Estimated by a model fitted to DFT

| Compound | Functional | Remark | Ideal work of separation [J/m^2] |
|---|---|---|---|
| ZrB2(0001)/BaPd(010) | surrogate r2SCAN+rVV10 | - | 1.9 |
| Li3NbO4(110)/SrF2(110) | surrogate r2SCAN+rVV10 | - | 0.9 |
| SrBi2Ta2O9(100)/CdO(100) | surrogate r2SCAN+rVV10 | - | 1.54 |
| Be(0001)/GaPO4(01−12) interface | surrogate r2SCAN+rVV10 | this method failed a lab check: a work of adhesion's change between two substrates | 1.24 |
| Re(0001)/Ti9Se2(010) | surrogate r2SCAN+rVV10 | - | 3.19 |
| Cr(110)/α-cristobalite-type SiO2(001) interface | surrogate r2SCAN+rVV10 | this method failed a lab check: a work of adhesion's change between two substrates | 2.47 |
| ZrIr3(111)/Nb2GaC(0001) | surrogate r2SCAN+rVV10 | - | 5.61 |
| KrF2(112)/As2S3(010) | surrogate r2SCAN+rVV10 | - | 0.25 |
| FePd(101)/BaAl2O4(0001) | surrogate r2SCAN+rVV10 | this method failed a lab check: work of separation | 1.74 |
| Pmmn RuB2(001) on Immm V3B4(001) | surrogate r2SCAN+rVV10 | - | 5.18 |
| Cu3Al(100)/LaNi2(111) | surrogate r2SCAN+rVV10 | - | 2.67 |
| NiAs(10-11)/Sr2NI(0001) | surrogate r2SCAN+rVV10 | this method failed a lab check: work of separation | 0.36 |